Values estimated by a neural network

ML-r²SCAN gives La<sub>2</sub>HfSe<sub>5</sub> in Pnma, #62 a Young's modulus of 91 GPa.

ML-r²SCAN predicts that Ta6OsPt in Pm-3 has a permittivity at 633 nm (ε2) of 38.1.